Compound  Symmetry  Case  Functional  Remark  Result
amorphous Co–Fe–B (49 at.% Co, 24 at.% Fe and 27 at.% B)  -  -  ML-r2SCAN meta-GGA  a learned potential made the glass  density 7.85 g/cm³
In0.4375Al0.5625As0.375Sb0.625/Zn0.3125Mg0.6875Se0.4375Te0.5625 heterojunction on GaSb(001)  -  -  ML-HSE06 + SOC  this method failed a lab check  electron barrier from the first layer into the second 0.27 eV
solid solution of iron in palladium at a temperature of 700 K  -  -  ML-r2SCAN meta-GGA  -  free energy of segregation to grain boundaries -0.08 eV
Al4Si3O12  P21212  at 300 K  ML-r2SCAN meta-GGA  -  isotopically pure lattice thermal conductivity 14.6 W/(m K)
In0.625Ga0.375P/Al0.5625Ga0.4375As0.75P0.25 on InP(001)  -  -  ML-HSE06 + SOC  this method failed a lab check  electron barrier from the first layer into the second 0.21 eV
monoclinic RbKIn2Br4  P2/m  -  ML-r²SCAN+rVV10  -  electron effective mass 0.47 m_e
Bi0.5La0.5GaO3/Pb0.5Ba0.5TiO3 heterojunction on GdScO3(001)  -  -  an ML model of a dielectric-dependent hybrid + SOC  this method failed a lab check  electron barrier from the first layer into the second -1.30 eV
tetragonal ScTi6Ga2Si7Ni20  I4mm  -  ML-r2SCAN meta-GGA  -  formation energy -0.62 eV/atom
Y2Si2O7(110) [C2/m] covered by NdRhO3(100) [Pnma]  -  -  ML-r²SCAN+rVV10 with HSE06 band edges  4f levels left out  valence offset (film less substrate) 1.85 eV
amorphous Si–As–Te–Se (16 at.% Si, 27 at.% As, 42 at.% Te and 15 at.% Se)  -  -  an ML model of a learned potential  -  density 4.50 g/cm³
solid solution of carbon in aluminum at a temperature of 650 K  -  -  ML-r2SCAN meta-GGA  -  free energy of segregation to grain boundaries -0.47 eV
amorphous TiTeOx (Ti:Te = 68:32)  -  -  ML-r²SCAN+rVV10  a learned potential made the glass  Young's modulus 81 GPa
CNAS (Ca3Al3NbSi2O14)  -  nitrogen substitutional on oxygen (N_O)  ML-HSE06 hybrid DFT  further charges may be stable  transition level above valence band (0/-1) 2.26 eV
trigonal RbEr(SeO4)2  P-3  -  ML-r2SCAN meta-GGA  -  electron effective mass 0.64 m_e
rhombohedral MgSc2Ti4P3N3  R3m  -  ML-r2SCAN meta-GGA  -  estimated band gap 0.00 eV
MnZrTiSe4  Cm  -  ML-r²SCAN+D4  -  shear modulus 34.5 GPa
tetragonal BiAlN2  P-4m2  (001) surface plane, from the bulk band edges  ML-HSE06 hybrid DFT  -  ionization potential 4.01 eV
Mg(0001) on a ZnO(10−10) substrate  -  -  ML-r²SCAN+rVV10 with HSE06 band edges  -  electron barrier -0.36 eV
Ta3AlC2(0001) [P63/mmc] on AlGaAs2(112) [P-4m2] [zincblende (110)]  -  -  ML-r²SCAN+rVV10 with HSE06 band edges  this method failed a lab check  electron barrier 0.52 eV
Sr2CaBN3  P4/mmm  La on Ca's site  ML-r²SCAN with HSE06 band edges  further charges may be stable  transition level above valence band (+1/0) 1.68 eV
rhombohedral Y2Sc2Zn3Ag2W3  R3m  -  ML-r2SCAN meta-GGA  -  plasma frequency 2.94 eV
Be2Ge2As3P  C2  Ge vacancy  ML-r²SCAN with HSE06 band edges  further charges may be stable  transition level above valence band (+1/0) 0.13 eV
Ta2C/AlN(000-1) Schottky contact  -  -  ML-r2SCAN meta-GGA  -  interface energy 1.78 J/m²
amorphous Fe–Co–Zr–P (67 at.% Fe, 14 at.% Co, 6 at.% Zr and 13 at.% P)  -  -  ML-r2SCAN meta-GGA  a learned potential made the glass  density 7.39 g/cm³